# Output of a DFT surrogate for real and hypothetical materials (not calculations)

[ML-HSE06 + spin-orbit coupling] GaAs/In0.6875Ga0.3125P on Al0.0625Ga0.9375P(001) (remark: this method failed a lab check): band offset VBM(GaAs) − VBM(In0.6875Ga0.3125P) = 0.4 eV
[ML-HSE06 + spin-orbit coupling] AlGaAs (Al content 81.25%)/zinc selenide heterojunction, pseudomorphic on GaAs0.5625Sb0.4375(001) (remark: this method failed a lab check): band offset VBM(Al0.8125Ga0.1875As) − VBM(ZnSe) = 0.5 eV
[ML-HSE06 + spin-orbit coupling] In0.5625Ga0.4375P/In0.375Ga0.625As0.75P0.25 on GaAs(001) (remark: this method failed a lab check): band offset VBM(In0.5625Ga0.4375P) − VBM(In0.375Ga0.625As0.75P0.25) = -0.5 eV
[ML-HSE06 + spin-orbit coupling] In0.1875Al0.8125As0.125Sb0.875/In0.5Ga0.5As on InAs(001) (remark: this method failed a lab check): band offset VBM(In0.1875Al0.8125As0.125Sb0.875) − VBM(In0.5Ga0.5As) = 0.1 eV
[ML-HSE06 + spin-orbit coupling] InAlP (In content 87.5%)/Hg0.25Cd0.1875Mg0.5625S heterojunction, pseudomorphic on InAs0.9375P0.0625(110) (remark: this method failed a lab check): band offset VBM(In0.875Al0.125P) − VBM(Hg0.25Cd0.1875Mg0.5625S) = 1.0 eV
[ML-HSE06 + spin-orbit coupling] In0.75Ga0.25As/Ge0.875Sn0.125 on InP(001) (remark: this method failed a lab check): band offset VBM(In0.75Ga0.25As) − VBM(Ge0.875Sn0.125) = -0.6 eV
[ML-HSE06 + spin-orbit coupling] cadmium selenide/ZnCdTe (Zn content 37.5%) heterojunction, pseudomorphic on CdTe(110) (remark: this method failed a lab check): band offset VBM(CdSe) − VBM(Zn0.375Cd0.625Te) = -0.5 eV
[ML-HSE06 + spin-orbit coupling] germanium/GaAsP (P content 81.25%) heterojunction, pseudomorphic on Si(110) (remark: this method failed a lab check): band offset VBM(Ge) − VBM(GaAs0.1875P0.8125) = 1.2 eV
[ML-HSE06 + spin-orbit coupling] In0.4375Ga0.5625As0.1875P0.8125/InAs0.1875P0.8125 on InP(001) (remark: this method failed a lab check): band offset VBM(In0.4375Ga0.5625As0.1875P0.8125) − VBM(InAs0.1875P0.8125) = 0.1 eV
[ML-HSE06 + spin-orbit coupling] AlAsSb (Sb content 81.25%)/indium phosphide heterojunction, pseudomorphic on GaAs(001) (remark: this method failed a lab check): band offset VBM(AlAs0.1875Sb0.8125) − VBM(InP) = 0.9 eV
[ML-HSE06 + spin-orbit coupling] In0.1875Ga0.8125As0.6875Sb0.3125/AlAsSb (Sb content 68.75%) heterojunction, pseudomorphic on Al0.5625Ga0.4375As0.25Sb0.75(001) (remark: this method failed a lab check): band offset VBM(In0.1875Ga0.8125As0.6875Sb0.3125) − VBM(AlAs0.3125Sb0.6875) = 0.3 eV
[ML-HSE06 + spin-orbit coupling] In0.0625Al0.5Ga0.4375N/GaN on Cd0.125Zn0.875O(0001) (remark: this method failed a lab check): band offset VBM(In0.0625Al0.5Ga0.4375N) − VBM(GaN) = -0.3 eV